Estimates, from a fitted model

ML-estimated band gap energy [electron-volts]
Ba0.6Sr1.4ErSbO6 | 4.2
Eu0.94Ba0.06S | 1.7
Ba3.32La0.33Sn0.67Sb1.68Se8 | 1.5
Ga1.5Sb0.5Se0.15 | 0.70
AsAuS4 | 1.7
InBi5S9 | 1.1
KAlCuF6 (space group P21/c) | 4.4
Zn(In15Te23)2 | 1.1
Br2CsISe | 1.9
Na6Ni0.2Zn0.8O4 | 2.7
BaScCu0.96Ag0.04S3 | 2.1
LaBiS3 (space group C2/m) | 1.0
K0.9Ag0.1F | 6.5
Ga3RuS7 (space group C222_1) | 2.0
Bi0.02Zn0.98Se | 2.5
Fe1.91P0.0458V0.0081O3 | 2.2
HgSe2 | 1.2
Dy0.98La0.02CoO3 (space group Pnma) | 1.4
Rb2ZrI2Cl4 | 2.9
LaBiS2Cl2 | 2.0
Ag2MnSnS4 | 1.9
Cs3.97Rb0.03HgI6 | 3.3
BaCu0.9Ag0.1TeF | 2.3
Cu2MgAlSe4 | 2.4